Machine-learning estimates, not calculations

cubic TaN(100) on a SiO₂(001) [P4₁2₁2] substrate by estimated r2SCAN+rVV10 (remark: this method failed a lab check: work of separation) -> ideal work of separation (W_sep) 2.18 J/m²
Li(110) deposited on 4H-type SiC(101̄0) by estimated r2SCAN+rVV10 (remark: this method failed its lab check) -> separation work 2.88 J/m²
SrHg(100) on a MnIr(101) substrate by estimated r2SCAN+rVV10 -> ideal work of separation (W_sep) 2.27 J/m²
CuMnAs(100) on a LaRh₂(100) substrate by estimated r2SCAN+rVV10 -> ideal work of separation (W_sep) 2.93 J/m²
Re(0001) deposited on C-terminated Ti₃AlC(111) by estimated r2SCAN+rVV10 (remark: this method has passed no lab check, and failed one on pairs that react) -> separation work 5.55 J/m²
I4/mmm MoSi2(101) on I4/mmm VNi3(101) by estimated r2SCAN+rVV10 -> ideal work of separation (W_sep) 4.67 J/m²
Pm-3m ScAl3(100) on I-42d MgSiAs2(001) by estimated r2SCAN+rVV10 (remark: this method failed a lab check: work of separation) -> ideal work of separation (W_sep) 1.81 J/m²
P63mc ZnS(0001)A on Fm-3m Cs2PbCl6(111) by estimated r2SCAN+rVV10 -> ideal work of separation (W_sep) 0.85 J/m²
Li₂Se(111) on a RbLaO₂(0001) substrate by estimated r2SCAN+rVV10 -> ideal work of separation (W_sep) 0.25 J/m²
Ti₃Al(0001) on a Fe₃Al(100) substrate by estimated r2SCAN+rVV10 -> ideal work of separation (W_sep) 3.9 J/m²
Pm-3m NbRh3(110) on Cmcm NiB(111) by estimated r2SCAN+rVV10 -> ideal work of separation (W_sep) 4.14 J/m²
perovskite CaSnO₃(100) on a CaF₂(110) substrate by estimated r2SCAN+rVV10 -> ideal work of separation (W_sep) 1.22 J/m²
Ir₃Ge₇(100) on a Ge(100) substrate by estimated r2SCAN+rVV10 (remark: this method failed a lab check: work of separation) -> ideal work of separation (W_sep) 2.02 J/m²
CaZn₂P₂(101̄1) on a Ce₂N₂Se(011̄1) substrate by estimated r2SCAN+rVV10 -> ideal work of separation (W_sep) 1.48 J/m²
RbCl(100) on a K₂PtCl₆(100) substrate by estimated r2SCAN+rVV10 -> ideal work of separation (W_sep) 0.19 J/m²
V₃B₄(001) on a tetragonal GeO₂(100) substrate by estimated r2SCAN+rVV10 (remark: this method failed a lab check: work of separation) -> ideal work of separation (W_sep) 3.55 J/m²
PdCu₃(110) on a ZrGe₂(001) substrate by estimated r2SCAN+rVV10 -> ideal work of separation (W_sep) 2.82 J/m²
Ag(100) on a LaCuOSe(102) substrate by estimated r2SCAN+rVV10 (remark: this method failed a lab check: work of separation) -> ideal work of separation (W_sep) 1 J/m²
LaMg(110) on a Mg₂Ge(110) substrate by estimated r2SCAN+rVV10 (remark: this method failed a lab check: work of separation) -> ideal work of separation (W_sep) 1.59 J/m²
La₂O₂S(011̄1) on a hexagonal Si₃N₄(101̄0) substrate by estimated r2SCAN+rVV10 -> ideal work of separation (W_sep) 1.57 J/m²
Tm₂O₂S(011̄1) on a Nb₂O₅(100) substrate by estimated r2SCAN+rVV10 -> ideal work of separation (W_sep) 1.11 J/m²
P4/mmm TiAlN2(001) [rock salt (100)] on Fm-3m AcH2(110) by estimated r2SCAN+rVV10 -> ideal work of separation (W_sep) 1.26 J/m²
IrO₂(100) on a Cu₃NbS₄(110) substrate by estimated r2SCAN+rVV10 (remark: this method failed a lab check: work of separation) -> ideal work of separation (W_sep) 1.66 J/m²
Pm(0001) on a Cu₂ZnSiS₄(010) substrate by estimated r2SCAN+rVV10 (remark: this method failed a lab check: work of separation) -> ideal work of separation (W_sep) 1.89 J/m²
Ni(001) on TiSi-ended Ti5Si3(10−11) (Mn5Si3 structure) by estimated r2SCAN+rVV10 (remark: this method has passed no lab check, and failed one on pairs that react) -> separation work 4.36 J/m²
Fm-3m ZrO2(111) on P63mc InN(0001)A by estimated r2SCAN+rVV10 -> ideal work of separation (W_sep) 1.74 J/m²
Rh(111) deposited on ZrSi₂(001) by estimated r2SCAN+rVV10 (remark: this method has passed no lab check, and failed one on pairs that react) -> separation work 4.49 J/m²
YbIn(110) on a SrPd₅(0001) substrate by estimated r2SCAN+rVV10 -> ideal work of separation (W_sep) 3.56 J/m²
YbIn(110) on a PrHg(110) substrate by estimated r2SCAN+rVV10 -> ideal work of separation (W_sep) 1.97 J/m²
monoclinic BiVO₄(110) on a BaCO₃(001) substrate by estimated r2SCAN+rVV10 -> ideal work of separation (W_sep) 0.76 J/m²
Cu₁₅Si₄(110) on an OsSi(110) substrate by estimated r2SCAN+rVV10 (remark: this method failed a lab check: work of separation) -> ideal work of separation (W_sep) 3.39 J/m²
Cd(0001) deposited on ZnO(112̄0) by estimated r2SCAN+rVV10 (remark: this method failed a lab check: a work of adhesion's change between two substrates) -> separation work 0.85 J/m²